Estimated by a model fitted to DFT

Within ML-estimated HSE06, an interstitial chlorine atom neighboring an interstitial lithium atom (Cl_i–Li_i) in diamond cubic Si (Fd-3m) is found to have a binding energy (positive if they attract) (Cl_i(0) + Li_i(+1) + e⁻ → Cl_i–Li_i(0)) of 0.68 eV.